Estimated by a model fitted to DFT

We ran ML-estimated r²SCAN+rVV10 on Rh2P(111) (Fm-3m) grown on ZnWO4(110) (P2/c) (remark: this method failed a lab check: work of separation) and found that its W_sep is 1.22 J m⁻².
We ran ML-estimated r²SCAN+rVV10 on KZnF3(110) (Pm-3m) grown on CdSnP2(100) (I-42d) and found that its W_sep is 0.62 J m⁻².
We ran ML-estimated r²SCAN+rVV10 on NdMg2(111) (Fd-3m) grown on YB12(111) (Fm-3m) and found that its W_sep is 3.62 J m⁻².
We ran ML-estimated r²SCAN+rVV10 on P63/mmc Os(0001) on I41/amd MoB(001) and found that its W_sep is 5.43 J m⁻².